Predictions of a model fitted to DFT for possibly hypothetical materials.

monoclinic BaMg3TiN4 in Cm, vanadium on the Ti site, Δμ at the growth limit of lowest defect ΔH_f by ML-r2SCAN with HSE06 band edges (remark: further charges may be stable) → defect formation energy at mid-gap 0.0 eV
tetragonal AgIn5Se8 in P-42m, Mg_In, Δμ at the growth limit of lowest defect ΔH_f by ML-r2SCAN+rVV10 with HSE06 band edges (remark: further charges may be stable) → defect formation energy at mid-gap 0.5 eV
tetragonal AgCuHgSnS4 in I-4, Hg_Ag, Δμ at the growth limit of lowest defect ΔH_f by ML-r2SCAN with HSE06 band edges (remark: further charges may be stable) → defect formation energy at mid-gap -0.1 eV
monoclinic HfSnSi2O7 in C2, S_O, Δμ at the growth limit of lowest defect ΔH_f by ML-r2SCAN with HSE06 band edges (remark: further charges may be stable) → defect formation energy at mid-gap 1.8 eV
hexagonal tungsten dioxide in P6_3/mmc, O_W, Δμ at the growth limit of lowest defect ΔH_f by ML-r2SCAN+rVV10 with HSE06 band edges (remark: further charges may be stable) → defect formation energy at mid-gap 4.8 eV
tetragonal zinc orthotitanate in I-42d, Li_Zn by an ML model of the study of a defect (r2SCAN, against HSE06's band edges, with one trapped carrier's self-interaction removed) (remark: further charges may be stable) → defect formation energy at mid-gap under the most favorable growth conditions 0.8 eV
trigonal Ca2MgO3 in P-3m1, O_i, Δμ at the growth limit of lowest defect ΔH_f by ML-r2SCAN with HSE06 band edges (remark: further charges may be stable) → defect formation energy at mid-gap 2.4 eV
orthorhombic strontium orthostannate in Cmce, F_O, Δμ at the growth limit of lowest defect ΔH_f by ML-r2SCAN with HSE06 band edges (remark: further charges may be stable) → defect formation energy at mid-gap -0.1 eV
LuTaO4 in P2/c, Mg on Lu's site, in the growth that favours it most by ML-r2SCAN with HSE06 band edges (remark: further charges may be stable) → defect formation energy at mid-gap 0.3 eV
trigonal HgSrTe2 in P3m1, Te_i, Δμ at the growth limit of lowest defect ΔH_f by ML-r2SCAN+rVV10 with HSE06 band edges (remark: further charges may be stable) → defect formation energy at mid-gap 1.3 eV
SnS in Cmcm, interstitial Cu by an ML model of the study of a defect (r2SCAN+rVV10, against HSE06's band edges) (remark: further charges may be stable) → defect formation energy at mid-gap under the most favorable growth conditions 0.8 eV
monoclinic Ca3TeSe2 in Cc, V_Te, Δμ at the growth limit of lowest defect ΔH_f by ML-r2SCAN+rVV10 with HSE06 band edges (remark: further charges may be stable) → defect formation energy at mid-gap 1.1 eV